Estimates, from a fitted model

# ML-estimated energy gap [electronvolts]; ML-estimated static dielectric constant; ML-estimated thermal expansion coefficient [10⁻⁶/K]; ML-estimated total thermal conductivity [W/(m K)]
Ge0.06Ca0.94Te | 3.19 12.5 16.0 2.63
As2Se2.04S0.96 | 1.91 13.3 24.2 1.27
Na2Cd2S3 | 2.68 10.7 19.8 1.58
Ag3ZnB5O10 | 3.28 7.3 7.2 2.73
Li2Al0.12In1.88GeS6 | 3.44 8.7 10.2 2.21
IrNiO3 | 0.64 12.7 7.8 8.2
Ta2Ba3Te8 | 0.61 23.0 17.7 0.494
Sn3Cs2O7 | 3.31 10.5 11.0 3.50